Surrogate-model predictions

## Cmcm NiB(111) on Pnma SrGd2O4(100)
surrogate r2SCAN+rVV10 results
remark: this method failed a lab check: work of separation
interfacial work of separation: 0.61 J/m^2

## Ar(100)/Ge2As2Te5(0001)
surrogate r2SCAN+rVV10 results
interfacial work of separation: 0.16 J/m^2

## SnO(001)–CoAl(110) interface
surrogate r2SCAN+rVV10 results
remark: this method failed a lab check: a work of adhesion's change between two substrates
interfacial work of separation: 1.41 J/m^2

## Ni3C(11-23)/Mg(10-11)
surrogate r2SCAN+rVV10 results
interfacial work of separation: 3.03 J/m^2

## Nb3Au(111)/KLaO2(0001)
surrogate r2SCAN+rVV10 results
remark: this method failed a lab check: work of separation
interfacial work of separation: 0.5 J/m^2

## Pa(110)/HfSe3(001)
surrogate r2SCAN+rVV10 results
remark: this method failed a lab check: work of separation
interfacial work of separation: 2.18 J/m^2

## SrGa2Te4(110)/Ca3SiO(110)
surrogate r2SCAN+rVV10 results
interfacial work of separation: 1.54 J/m^2

## Sm(0001)/TaGe2(0001)
surrogate r2SCAN+rVV10 results
interfacial work of separation: 3.01 J/m^2